Within ML-r2SCAN+U, CaCo$_2$O$_4$ [Fddd] is found to have an elastic constant (C12) of 89 GPa. Within ML-DFT-r2SCAN, YCu4B [P6/mmm] is found to have an elastic constant (C12) of 98 GPa. IrN$_3$Sr$_3$ [P6$_3$/m] was studied in ML-DFT-r2SCAN, where its elastic constant (C12) equals 44 GPa. Within ML-DFT-r2SCAN, B$_6$HfV$_2$ [P6/mmm] is found to have an elastic constant (C12) of 80 GPa. Within ML-r2SCAN and PBEsol+U, Fe$_2$Mn$_2$STe$_3$ [P$\bar{4}$m2] is found to have an elastic constant (C12) of 19 GPa. Within ML-DFT-r2SCAN, AlGa3Co3Bi9 [P-1] is found to have an elastic constant (C12) of 33 GPa. AgHf$_{14}$O$_{35}$VZr$_2$ [Pm$\bar{3}$m] was studied in ML-DFT-r2SCAN, where its elastic constant (C12) equals 155 GPa. Cl$_2$La$_2$P [Pmmm] was studied in ML-r2SCAN+rVV10, where its elastic constant (C12) equals 26 GPa. Within ML-DFT-r2SCAN, BeCdS$_2$ [P$\bar{4}$m2] is found to have an elastic constant (C12) of 37 GPa. Au$_3$Ga [Cmcm] was studied in ML-DFT-r2SCAN, where its elastic constant (C12) equals 118 GPa. Ag$_4$Ho$_3$Li$_4$P [P2$_1$/c] was studied in ML-DFT-r2SCAN, where its elastic constant (C12) equals 42 GPa. Within ML-r2SCAN+rVV10, Cs$_{14}$GaHg$_7$S$_{16}$ [P1] is found to have an elastic constant (C12) of 12 GPa. Within ML-r2SCAN+U, In2Ti3Ta(ScO4)6 [P1] is found to have an elastic constant (C12) of 133 GPa. Within ML-r2SCAN+rVV10, S$_3$SeTi$_2$ [C2/m] is found to have an elastic constant (C12) of 15 GPa. IrMg$_5$Mn$_4$Ni$_2$Ta$_{16}$ [P$\bar{3}$m1] was studied in ML-DFT-r2SCAN, where its elastic constant (C12) equals 104 GPa. Within ML-r2SCAN+rVV10, Hg$_4$IrS$_2$Te [P2/m] is found to have an elastic constant (C12) of 42 GPa.